Formula & Symmetry & Case & Method & Remark & Result \\
\hline
Cd3Te2Se & Cc & Mn on Cd's site & ML-r²SCAN+rVV10 with HSE06 band edges & further charges may be stable & trap level E$_t$ − E$_v$ (0/-1) 1.88 eV \\
amorphous hafnium zirconium germanium oxide (Zr/(Hf+Zr+Ge) = 0.38, Ge/(Hf+Zr+Ge) = 0.1) & - & - & ML-r²SCAN with HSE06's shift & a learned potential made the glass; this method failed a lab check & estimated Tauc optical gap 5.22 eV \\
Ag2Cu4In3 & C2/m & - & ML-r2SCAN & - & estimated band-gap energy 0.00 eV \\
AuSe$_4$S$_2$Br$_2$ & R3 & (10-11) slab & ML-r2SCAN & - & surface energy 0.10 J/m2 \\
a-Ge–Sb–Se (43 at.% Ge, 21 at.% Sb and 36 at.% Se) & - & - & ML-r2SCAN & a learned potential made the glass & static k value 25.0 \\
Rh(111)/1L SnSe$_2$ junction & - & - & ML-r²SCAN+rVV10 & - & rigid work of separation 3.25 J/m2 \\
Y$_2$SeS$_2$ & Immm & - & ML-HSE06 & - & ion-clamped dielectric constant 5.38 \\
CoAl(110) on LiCl(001) (rock salt structure) & - & - & ML-r²SCAN+rVV10 with HSE06 band edges & - & barrier height Φ$_{Bn}$ 4.10 eV \\
Cu$_2$Fe$_3$PdO$_8$ & R-3m & - & ML-HSE06 & - & estimated band-gap energy 0.05 eV \\
Si(111) contacted by GdB$_6$ & - & - & ML-r²SCAN with HSE06 band edges & this method failed a lab check; 4f levels left out & barrier height Φ$_{Bn}$ 0.45 eV \\
Sb$_2$TlC & P6$_3$/mmc & - & ML-r2SCAN & - & room-temperature resistivity 30.9 uOhm cm \\
Pb$_7$Ti$_4$Sn$_3$O$_{21}$ & R3 & - & ML-r2SCAN & without LO-TO splitting & top zone-centre optical mode 783 1/cm \\
Sc3N2 & C2/m & (001) surface & ML-r2SCAN & - & surface energy 1.81 J/m2 \\
Si(110) contacted by IrTe$_2$, with segregated Se & - & - & ML-r²SCAN with HSE06 band edges & this method failed a lab check & barrier height Φ$_{Bn}$ 0.42 eV \\
amorphous Ti53Si27Zr20 oxide & - & - & ML-r2SCAN & a learned potential made the glass & static k value 16.7 \\
MnIr(112)/Mg(0001) interface & - & - & ML-r²SCAN+rVV10 & this method failed a lab check & work of separation W$_{sep}$ 3.07 J/m2 \\